# Learned estimates of DFT results for known or invented materials (not calculations)

1. amorphous Ga0.38Sb0.15Te0.14S0.33: ML-DFT (r2SCAN) (remark: a learned potential made the glass) static dielectric constant 17
2. amorphous Nb0.48La0.35Al0.17O1.98: ML-DFT (r2SCAN) (remark: a learned potential made the glass) static dielectric constant 21
3. amorphous Si0.76Y0.21B0.03O1.88: ML-DFT (r2SCAN) (remark: a learned potential made the glass) static dielectric constant 6.2
4. amorphous Pb81Te13B6 oxide: ML-DFT (r2SCAN) (remark: a learned potential made the glass) static dielectric constant 19
5. amorphous Mo67Nb16W12Si5 oxide: ML-DFT (r2SCAN) (remark: a learned potential made the glass) static dielectric constant 13
6. amorphous Si58Ta42 oxide: ML-DFT (r2SCAN) (remark: a learned potential made the glass) static dielectric constant 8
7. amorphous Sn0.48Ga0.28Zn0.24O1.62: ML-DFT (r2SCAN) (remark: a learned potential made the glass) static dielectric constant 14
8. amorphous Nb71Sn29 oxide: ML-DFT (r2SCAN) (remark: a learned potential made the glass) static dielectric constant 19
9. amorphous Hf0.82Ge0.18O2: ML-DFT (r2SCAN) (remark: a learned potential made the glass) static dielectric constant 17
10. amorphous hafnium silicon strontium oxynitride (Si/(Hf+Si+Sr) = 0.35, Sr/(Hf+Si+Sr) = 0.05, N/(N+O) = 0.43): ML-DFT (r2SCAN) (remark: a learned potential made the glass) static dielectric constant 16
11. amorphous B0.35Zn0.32Si0.33O1.505: ML-DFT (r2SCAN) (remark: a learned potential made the glass) static dielectric constant 6.0
12. amorphous Si0.06As0.11Te0.66S0.17: ML-DFT (r2SCAN) (remark: a learned potential made the glass) static dielectric constant 25